Machine-learning estimates, not calculations

ML-predicted r2SCAN+rVV10 predicts that Al(100) on a LaRh₂(111) substrate has a work of separation of 2.88 J/m².

ML-predicted r2SCAN+rVV10 predicts that Zn(10-10) on a MoO₃(100) substrate (remark: this method failed a lab check: work of separation) has a work of separation of 0.67 J/m².

ML-predicted r2SCAN+rVV10 predicts that Sc₅Si₃(0001) on a Nd(0001) substrate has a work of separation of 2.22 J/m².

ML-predicted r2SCAN+rVV10 gives Ti₃SiC₂(0001) on a ThTe(111) substrate a work of separation of 3.23 J/m².

ML-predicted r2SCAN+rVV10 predicts that Fm-3m Pb(100) on F-43m TmNiSb(110) (remark: this method failed a lab check: work of separation) has a work of separation of 1.38 J/m².

ML-predicted r2SCAN+rVV10 gives BeO₂H₂(011) on a KSmS₂(10-14) substrate a work of separation of 0.62 J/m².

ML-predicted r2SCAN+rVV10 predicts that P6/mmm SrAg5(10-10) on P42/mnm MgH2(100) (remark: this method failed a lab check: work of separation) has a work of separation of 0.86 J/m².

ML-predicted r2SCAN+rVV10 predicts that ZrTe₂(0001) on a Ta₂Si(101) substrate has a work of separation of 1.31 J/m².